Estimates for ideal, clean interfaces

Q: What does ML-estimated r2SCAN+rVV10 give for HfGe2(001) on a TiH2(112) substrate?
A: The interfacial work of separation is 2.11 J m-2.

Q: What does ML-estimated r2SCAN+rVV10 give for PdAs2(110) on a Re(10-10) substrate?
A: The interfacial work of separation is 3.04 J m-2.

Q: What does ML-estimated r2SCAN+rVV10 give for a Sr(001)/TiSi(210) stack (remark: this method has passed no lab check, and failed one on pairs that react)?
A: The interfacial work of separation is 1.53 J m-2.

Q: What does ML-estimated r2SCAN+rVV10 give for P63/mmc Ti(10-11) on P63/mmc BN(0001) (remark: this method failed a lab check: work of separation)?
A: The interfacial work of separation is 1.02 J m-2.

Q: What does ML-estimated r2SCAN+rVV10 give for NbGe2(10-11) on a KSmS2(0001) substrate (remark: this method failed a lab check: work of separation)?
A: The interfacial work of separation is 0.32 J m-2.

Task: estimate the ML-estimated r2SCAN+rVV10 result for Fm-3m Ir(110) on Fm-3m HfC(100).
Answer: interfacial work of separation 3.7 J m-2

Task: estimate the ML-estimated r2SCAN+rVV10 result for CuSe2(010) on a ZrW2(110) substrate.
Answer: interfacial work of separation 3.76 J m-2

Q: What does ML-estimated r2SCAN+rVV10 give for P63/mmc Co(10-11) on P63/mmc MnTe(10-10) (remark: this method failed a lab check: work of separation)?
A: The interfacial work of separation is 1.62 J m-2.

Q: What does ML-estimated r2SCAN+rVV10 give for P213 PdGa(111) on Pnma PdGe(011)?
A: The interfacial work of separation is 2.61 J m-2.

Task: estimate the ML-estimated r2SCAN+rVV10 result for a Mg(0001)/SrO(001) stack (remark: this method failed a lab check: a work of adhesion's change between two substrates).
Answer: interfacial work of separation 0.6 J m-2

Q: What does ML-estimated r2SCAN+rVV10 give for GaP(110) on a TiNb3O6(10-11) substrate?
A: The interfacial work of separation is 0.87 J m-2.

Task: estimate the ML-estimated r2SCAN+rVV10 result for a Mg(0001)/Hf-terminated SrHfO3(010) stack (remark: this method failed a lab check: a work of adhesion's change between two substrates).
Answer: interfacial work of separation 0.81 J m-2